Rough figures, taken from calculations and perturbed at random

We ran approximate r²SCAN on interstitial Zn (Znᵢ) diffusion in rutile tin dioxide (space group P4₂/mnm, tetragonal) (q=+2) (remark: The lowest form's or the saddle's largest moves, in the smaller cell and then in HSE06, add up to over 0.8 Å, so HSE06's value is less sure) and found that its migration barrier (along [0 0 1]) is 0.24 eV.
We ran approximate r²SCAN on Ta migration by the interstitial mechanism in Ge (space group Fd-3m) (diamond-cubic, charge +2, unpaired electrons: 3) and found that its migration barrier (in all three dimensions) is 0.93 eV.
We ran approximate HSE on a pair made of In on the Ga site and O on the As site in GaAs (gallium arsenide) and found that its binding energy (positive if they attract) (In_Ga(0) + O_As(+1) → In_Ga–O_As(+1)) is 0.66 eV.
We ran approximate HSE on a pair made of Ca on the Al site and Cl on the O site in α-alumina and found that its binding energy (positive if they attract) (Ca_Al(0) + Cl_O(+1) → Ca_Al–Cl_O(+1)) is 1.18 eV.